Machine-learning estimates, not calculations

1. hexagonal GaN(10-10) covered by cubic TbMg(100): ML-estimated r²SCAN+rVV10 (remark: this method failed a lab check: work of separation) work per unit area to separate the interface into two free surfaces 3.03 J/m2
2. orthorhombic AlInN2(110) [wurtzite (10-10)] covered by cubic Pt(100): ML-estimated r²SCAN+rVV10 (remark: this method failed a lab check: work of separation) work per unit area to separate the interface into two free surfaces 2.91 J/m2
3. 4H SiC(10-10) covered by orthorhombic TiSi(110): ML-estimated r²SCAN+rVV10 (remark: this method failed a lab check: work of separation) work per unit area to separate the interface into two free surfaces 2.68 J/m2
4. Cr(110) in contact with MgWO4(010): ML-estimated r²SCAN+rVV10 (remark: this method failed a lab check: a work of adhesion's change between two substrates) reversible work per unit area to separate the interface into two free surfaces 1.47 J/m2
5. orthorhombic BiInO3(110) covered by tetragonal PrOI(001): ML-estimated r²SCAN+rVV10 work per unit area to separate the interface into two free surfaces 0.22 J/m2
6. hexagonal C(0001) covered by cubic ScPt(110): ML-estimated r²SCAN+rVV10 work per unit area to separate the interface into two free surfaces 0.65 J/m2
7. P63/mmc Co(0001) on I4/mmm SrGa4(103): ML-estimated r²SCAN+rVV10 work per unit area to separate the interface into two free surfaces 2.75 J/m2
8. Im-3m Nb(110) on Fd-3m LaRh2(110): ML-estimated r²SCAN+rVV10 work per unit area to separate the interface into two free surfaces 4.04 J/m2
9. I41/amd YSi2(001) on C2/m TiO(201): ML-estimated r²SCAN+rVV10 work per unit area to separate the interface into two free surfaces 2.42 J/m2
10. orthorhombic NaAlF4(010) covered by orthorhombic Cs2S(100): ML-estimated r²SCAN+rVV10 work per unit area to separate the interface into two free surfaces 0.33 J/m2
11. hexagonal Zr3Al3C5(0001) covered by orthorhombic NbB(111): ML-estimated r²SCAN+rVV10 work per unit area to separate the interface into two free surfaces 3.31 J/m2
12. tetragonal TaO2(100) covered by cubic VTc(111): ML-estimated r²SCAN+rVV10 work per unit area to separate the interface into two free surfaces 2.62 J/m2
13. P63/mmc RhTe(10-10) on Fm-3m Co2MnGa(110): ML-estimated r²SCAN+rVV10 work per unit area to separate the interface into two free surfaces 2.28 J/m2
14. La(001) on TaN(10−10) (tungsten carbide structure): ML-estimated r²SCAN+rVV10 (remark: this method has passed no lab check, and failed one on pairs that react) reversible work per unit area to separate the interface into two free surfaces 2.6 J/m2
15. orthorhombic Si2N2O(110) covered by trigonal Ti3O(10-10): ML-estimated r²SCAN+rVV10 (remark: this method failed a lab check: work of separation) work per unit area to separate the interface into two free surfaces 3.32 J/m2
16. cubic NbC(100) covered by rhombohedral NiS(11-20): ML-estimated r²SCAN+rVV10 work per unit area to separate the interface into two free surfaces 1.99 J/m2